Surrogate-model predictions for materials that may not exist

Calculations on P21/c As2Se3(010) on P-3m1 MgCl2(0001) with ML-r²SCAN+rVV10 with HSE06 band edges yield a band offset VBM(As2Se3) − VBM(MgCl2) of 3.42 eV.
With ML-r2SCAN, we obtain for Ni31Si (nickel silicide) (I4/mmm, tetragonal) an estimated bandgap of 0.00 eV.